According to ML-r2SCAN+rVV10, Ag$_{2}$Se$_{3}$Te [P3m1] has an average linear thermal expansivity at T = 300 K of 16.6 ×10⁻⁶ K⁻¹.
According to ML-DFT (r2SCAN), N [Fd$\bar{3}$m] has an average linear thermal expansivity at T = 300 K of 19.8 ×10⁻⁶ K⁻¹.
According to ML-r2SCAN+rVV10, quasi-harmonic to first order, NbN$_{2}$ [Immm] has a direction-averaged linear expansion coefficient α$_{L}$(300 K) computed with the r2SCAN functional of 5.0 ×10⁻⁶ K⁻¹.
At the ML-DFT (r2SCAN) level, FeS$_{3}$ [P4$_{2}$/mnm] shows an average linear thermal expansivity at T = 300 K of 8.5 ×10⁻⁶ K⁻¹.
According to ML-DFT (r2SCAN), LaTaN$_{3}$ [P2$_{1}$/c] has an average linear thermal expansivity at T = 300 K of 7.0 ×10⁻⁶ K⁻¹.
At the ML-r2SCAN, quasi-harmonic to first order level, Sc$_{10}$In$_{8}$NiAu [P4/mmm] shows a direction-averaged linear expansion coefficient α$_{L}$(300 K) computed with the r2SCAN functional of 13.3 ×10⁻⁶ K⁻¹.
At the ML-r2SCAN, quasi-harmonic to first order level, CaPd$_{12}$ [I4/mmm] shows a direction-averaged linear expansion coefficient α$_{L}$(300 K) computed with the r2SCAN functional of 12.0 ×10⁻⁶ K⁻¹.
According to ML-r2SCAN, quasi-harmonic to first order, ZnRh$_{2}$O$_{4}$ [I$\bar{4}$] has a direction-averaged linear expansion coefficient α$_{L}$(300 K) computed with the r2SCAN functional of 4.6 ×10⁻⁶ K⁻¹.
At the ML-DFT (r2SCAN) level, MgTi$_{4}$N$_{5}$ [Immm] shows an average linear thermal expansivity at T = 300 K of 7.9 ×10⁻⁶ K⁻¹.
According to ML-r2SCAN+U, SrBe$_{6}$ON$_{4}$ [C2/c] has an average linear thermal expansivity at T = 300 K of 8.1 ×10⁻⁶ K⁻¹.
At the ML-r2SCAN, quasi-harmonic to first order level, Bi$_{2}$SnS [I4$_{1}$/amd] shows a direction-averaged linear expansion coefficient α$_{L}$(300 K) computed with the r2SCAN functional of 19.6 ×10⁻⁶ K⁻¹.
At the ML-DFT (r2SCAN) level, Sr4Y2AuN [Pm] shows an average linear thermal expansivity at T = 300 K of 14.1 ×10⁻⁶ K⁻¹.
According to ML-r2SCAN, quasi-harmonic to first order, CaLa2Cu4Si4 [Immm] has a direction-averaged linear expansion coefficient α$_{L}$(300 K) computed with the r2SCAN functional of 13.0 ×10⁻⁶ K⁻¹.
At the ML-r2SCAN, quasi-harmonic to first order level, Mn$_{4}$ZnGa$_{2}$AsC$_{3}$ [Cm] shows a direction-averaged linear expansion coefficient α$_{L}$(300 K) computed with the r2SCAN functional of 12.2 ×10⁻⁶ K⁻¹.
At the ML-DFT (r2SCAN) level, LaYO$_{3}$ [Pnma] shows an average linear thermal expansivity at T = 300 K of 7.8 ×10⁻⁶ K⁻¹.
According to ML-DFT (r2SCAN), BaSrRuNbO$_{6}$ [F$\bar{4}$3m] has an average linear thermal expansivity at T = 300 K of 7.9 ×10⁻⁶ K⁻¹.
According to ML-r2SCAN, quasi-harmonic to first order, ZrTiC [Pmmn] has a direction-averaged linear expansion coefficient α$_{L}$(300 K) computed with the r2SCAN functional of 5.7 ×10⁻⁶ K⁻¹.
According to ML-DFT (r2SCAN), BeBi$_{2}$O$_{4}$ [P2$_{1}$] has an average linear thermal expansivity at T = 300 K of 10.1 ×10⁻⁶ K⁻¹.
At the ML-r2SCAN, quasi-harmonic to first order level, CaGa$_{2}$ [I4/mmm] shows a direction-averaged linear expansion coefficient α$_{L}$(300 K) computed with the r2SCAN functional of 18.1 ×10⁻⁶ K⁻¹.
According to ML-r2SCAN+rVV10, quasi-harmonic to first order, Mg$_{2}$CaCdS$_{4}$ [I$\bar{4}$2m] has a direction-averaged linear expansion coefficient α$_{L}$(300 K) computed with the r2SCAN functional of 4.0 ×10⁻⁶ K⁻¹.
At the ML-r2SCAN, quasi-harmonic to first order level, Na$_{10}$Gd$_{8}$Ge$_{8}$WO$_{34}$F$_{4}$ [Immm] shows a direction-averaged linear expansion coefficient α$_{L}$(300 K) computed with the r2SCAN functional of 10.6 ×10⁻⁶ K⁻¹.
According to ML-DFT (r2SCAN), CaRh$_{3}$Si$_{2}$ [P6/mmm] has an average linear thermal expansivity at T = 300 K of 9.2 ×10⁻⁶ K⁻¹.
At the ML-r2SCAN, quasi-harmonic to first order level, Ti$_{3}$Nb$_{7}$Ge$_{2}$N$_{8}$ [C2/m] shows a direction-averaged linear expansion coefficient α$_{L}$(300 K) computed with the r2SCAN functional of 7.3 ×10⁻⁶ K⁻¹.
According to ML-r2SCAN+rVV10, quasi-harmonic to first order, Rb$_{7}$NaSi$_{8}$ [Pa$\bar{3}$] has a direction-averaged linear expansion coefficient α$_{L}$(300 K) computed with the r2SCAN functional of 26.9 ×10⁻⁶ K⁻¹.
According to ML-r2SCAN, quasi-harmonic to first order, U2InS4 [Fd-3m] has a direction-averaged linear expansion coefficient α$_{L}$(300 K) computed with the r2SCAN functional of 7.9 ×10⁻⁶ K⁻¹.
According to ML-r2SCAN, quasi-harmonic to first order, Ba$_{4}$Sb$_{3}$O$_{10}$ [Cm] has a direction-averaged linear expansion coefficient α$_{L}$(300 K) computed with the r2SCAN functional of 11.7 ×10⁻⁶ K⁻¹.
According to ML-r2SCAN, quasi-harmonic to first order, TaGa2 [Cmmm] has a direction-averaged linear expansion coefficient α$_{L}$(300 K) computed with the r2SCAN functional of 10.4 ×10⁻⁶ K⁻¹.
According to ML-r2SCAN, quasi-harmonic to first order, RhSi$_{4}$P$_{4}$ [P1] has a direction-averaged linear expansion coefficient α$_{L}$(300 K) computed with the r2SCAN functional of 6.0 ×10⁻⁶ K⁻¹.
At the ML-r2SCAN+rVV10 level, Zn$_{4}$OSe$_{3}$ [P$\bar{4}$3m] shows an average linear thermal expansivity at T = 300 K of 7.0 ×10⁻⁶ K⁻¹.
At the ML-r2SCAN, quasi-harmonic to first order level, Mn$_{2}$VGe [Cmmm] shows a direction-averaged linear expansion coefficient α$_{L}$(300 K) computed with the r2SCAN functional of 15.4 ×10⁻⁶ K⁻¹.
At the ML-r2SCAN+rVV10 level, HgCdS$_{2}$ [R3m] shows an average linear thermal expansivity at T = 300 K of 3.1 ×10⁻⁶ K⁻¹.
According to ML-r2SCAN, quasi-harmonic to first order, ScCoFe$_{2}$ [Amm2] has a direction-averaged linear expansion coefficient α$_{L}$(300 K) computed with the r2SCAN functional of 10.8 ×10⁻⁶ K⁻¹.